Estimates, from a fitted model

# ML-estimated nanoindentation hardness [GPa]; ML-estimated Young modulus [GPa]; ML-estimated bulk modulus K [gigapascals]
VCl3Se = 1.12 19.8 14
Ni0.5Pt0.5Sb2 = 5.9 134 120
trigonal Ru0.99Pt0.004Pd0.076Se2 (No. 164) = 8.9 195 140
TiReS4 = 3.11 78 52
Na4VCrO6 = 4.70 93 68
Cd3S2Cl2 = 0.75 41.0 42
cubic ScRh3B0.81C0.19 (No. 221) = 9.3 242 210
hexagonal Sn3AgZr5 (No. 193) = 4.56 154 110
MoYSi4 = 9.1 240 140
Ta0.3V0.7C = 32.2 484 300
Ir0.93Ta0.07 = 3.88 515 350
Si3RuO8 = 12.5 105 53
Lu5Ge4 = 4.92 122 90
orthorhombic HgSm2S4 (No. 62) = 2.49 61 68
In2BaGeS6 = 3.58 50 38
FeIn5TiTaHfN = 4.27 145 120
GdSiIr3 = 8.2 237 210
O1.73Pb0.0194S0.32Sb2.92Te1.01Zn0.0006 = 1.80 53 45
La2Ni2AlC = 5.6 96 90
triclinic Gd2Te5O13 (No. 2) = 3.81 80 60
Li2MgZr8Si3C6 = 8.9 244 140
Ga2.24Fe0.76 = 5.9 176 100
OCo3 = 4.74 166 170
InTi3 = 4.90 128 110